Learned estimates of DFT results for possibly hypothetical materials (not simulated directly)

[ML-DFT-HSE06] cubic Ni6La12Te in Im-3: predicted E_gap = 0.00 eV
[ML-GW (G₀W₀@HSE06)] monoclinic Mn3Dy2Sb3O14 in C2/m (remark: 4f levels left out): predicted E_gap = 3.16 eV
[ML-DFT-HSE06] orthorhombic NbMg2N3 in Imm2: predicted E_gap = 1.89 eV
[ML-DD-r2SCANH with spin-orbit coupling] Cs2TlBiS3 in P21: predicted E_gap = 2.85 eV
[an ML model of an optimally tuned hybrid with spin-orbit coupling] tetragonal VInBa2O6 in P4mm: predicted E_gap = 3.18 eV
[ML-DFT-HSE06] trigonal Cd3TeSe2 in P3m1: predicted E_gap = 0.96 eV
[ML-evGW0] triclinic technetium ditelluride in P-1: predicted E_gap = 0.84 eV
[ML-DFT-HSE06] monoclinic Ti2Te8AsSe4Cl5 in Pm: predicted E_gap = 0.98 eV
[ML-DFT-HSE06] hexagonal AlRu4FeB2 in P-6m2: predicted E_gap = 0.00 eV
[ML-DFT-HSE06] tetragonal AgNa4Cl5 in I4/m: predicted E_gap = 4.47 eV
[ML-G0W0 with spin-orbit coupling] BaBeBiH in P-3m1: predicted E_gap = 1.13 eV
[ML-DFT-HSE06] orthorhombic perovskite erbium aluminate (remark: 4f levels left out): predicted E_gap = 7.74 eV
[ML-DFT-HSE06] monoclinic C12H8CuN2O4 in C2/c: predicted E_gap = 3.63 eV
[ML-DFT-HSE06] cubic Tc3Tm2O9 in I23 (remark: 4f levels left out): predicted E_gap = 2.61 eV
[ML-GW (G₀W₀@HSE06)] tetragonal BiSr2 in I4/mmm: predicted E_gap = 0.38 eV
[ML-DFT-HSE06] triclinic K8TeHI4Br5 in P-1: predicted E_gap = 3.12 eV
[ML-GW (G₀W₀@r2SCAN)] rhombohedral BiFrSe2 in R-3m: predicted E_gap = 1.61 eV
[ML-DFT-HSE06] cubic Na2CsAs in Fm-3m: predicted E_gap = 1.36 eV
[ML-DFT-HSE06] orthorhombic KNO in Imm2: predicted E_gap = 3.29 eV
[ML-DFT-HSE06] triclinic Pa2PuRb3C6O18 in P-1: predicted E_gap = 2.49 eV
[ML-G0W0 with spin-orbit coupling] orthorhombic Ga7Li3N8 in Pmc2_1: predicted E_gap = 3.26 eV
[ML-DFT-HSE06] monoclinic Mg8GdSr6BaO16 in Pm: predicted E_gap = 0.25 eV
[ML-DFT-HSE06] tetragonal BeTm2O4 in I4/mmm (remark: 4f levels left out): predicted E_gap = 3.89 eV
[ML-DD-RSH-CAM with spin-orbit coupling] cubic Al5LiS8 in F-43m: predicted E_gap = 3.60 eV
[ML-DFT-HSE06] monoclinic MgCaBaAs2 in P2_1/c: predicted E_gap = 1.65 eV
[ML-DD-RSH-CAM with spin-orbit coupling] monoclinic LaGaSrSe4 in Cc: predicted E_gap = 2.85 eV
[ML-DFT-HSE06] monoclinic HgPb2O2Cl2 in C2/m: predicted E_gap = 3.22 eV
[ML-DFT-HSE06] triclinic C15H12IBO2S in P-1: predicted E_gap = 3.46 eV
[ML-HSEsol] orthorhombic ZnNaRbBr4 in Fmm2: predicted E_gap = 4.92 eV
[ML-GW (G₀W₀@r2SCAN)] orthorhombic AlLaS3 in Pnma: predicted E_gap = 2.78 eV
[ML-DFT-HSE06] FrPN2 in C2/c: predicted E_gap = 4.10 eV
[ML-DFT-HSE06] orthorhombic CoK2Br4 in Pbam: predicted E_gap = 3.87 eV